{"compound": "BaNiIrIn2", "space_group": "P4/nmm", "system": "neutral V_Ir defect, Ir-rich", "method": "ML-r2SCAN meta-GGA", "change of net moment [μB]": 0.0}
{"compound": "La6MgSb2", "space_group": "P-62m", "system": "neutral V_La defect, La-rich", "method": "ML-r²SCAN+rVV10", "change of net moment [μB]": -3.0}
{"compound": "HfV4O9", "space_group": "P4/n", "system": "neutral Hf vacancy, Hf-rich", "method": "ML-r²SCAN+U", "change of net moment [μB]": 0.5}
{"compound": "Sr3MoO6", "space_group": "P21/c", "system": "neutral V_Sr defect, Sr-rich", "method": "ML-r2SCAN meta-GGA", "change of net moment [μB]": 0.0}
{"compound": "LiPd2MnSe6", "space_group": "P-3m1", "system": "neutral Li vacancy, Li-rich", "method": "ML-r²SCAN+rVV10", "change of net moment [μB]": -0.1}
{"compound": "LaAl4", "space_group": "P4/mbm", "system": "neutral V_La defect, La-rich", "method": "ML-r2SCAN meta-GGA", "change of net moment [μB]": 0.0}
{"compound": "CaGd2O4", "space_group": "P-1", "system": "neutral V_Gd defect, Gd-rich", "method": "ML-r²SCAN+rVV10", "change of net moment [μB]": 4.5}
{"compound": "ZrGe2", "space_group": "P6222", "system": "neutral V_Ge defect, Ge-rich", "method": "ML-r2SCAN meta-GGA", "change of net moment [μB]": 0.0}